A fitted model's guesses for real and hypothetical materials (not first-principles results).

α-FeSi$_2$ on a gallium nitride (0001) substrate was studied in ML-r²SCAN, where its areal energy density of the interface equals 0.99 J/m².
PdZn on a Ga$_2$AsSb(001) substrate was studied in ML-r²SCAN, where its areal energy density of the interface equals 0.74 J/m².
Within ML-r²SCAN, NbPtSi on a cadmium sulfide (10-10) substrate is found to have an areal energy density of the interface of 1.18 J/m².
IrSn on an AlGaSb$_2$(110) substrate was studied in ML-r²SCAN, where its areal energy density of the interface equals 0.38 J/m².
Within ML-r²SCAN, PtSn$_4$ on a zinc telluride (110) substrate is found to have an areal energy density of the interface of 0.63 J/m².
Within ML-r²SCAN, YPd3 on In2AsP(001) is found to have an areal energy density of the interface of 0.18 J/m².
Within ML-r²SCAN, Ca3Au on Ge(001) is found to have an areal energy density of the interface of -0.76 J/m².
Within ML-r²SCAN, RuSb on an AlGaN$_2$(000-1) substrate is found to have an areal energy density of the interface of 2.19 J/m².
Within ML-r²SCAN, Er$_3$Si$_5$ on a gallium nitride (10-10) substrate is found to have an areal energy density of the interface of 0.12 J/m².
MgPd on a gallium phosphide (001) substrate was studied in ML-r²SCAN, where its areal energy density of the interface equals 0.76 J/m².
Within ML-r²SCAN, YNi on a H-terminated diamond(111) substrate is found to have an areal energy density of the interface of 0.00 J/m².
titanium aluminide on a CdZnTe$_2$(001) substrate was studied in ML-r²SCAN, where its areal energy density of the interface equals 0.58 J/m².